Estimated by a model fitted to DFT

- 4H-silicon carbide in P6$_3$mc, Be$_{\mathrm{C}}$–Co$_{\mathrm{C}}$ pair: ML-estimated HSE06 (remark: shallow levels aren't counted) transition level ε(3-/2-) measured from the VBM 3.02 eV
- silicon, Li$_{\mathrm{i}}$–Si$_{\mathrm{i}}$ pair: ML-HSE06 pairing energy for p-type limit, E$_F$ = E$_v$ (isolated defects minus complex) -0.4 eV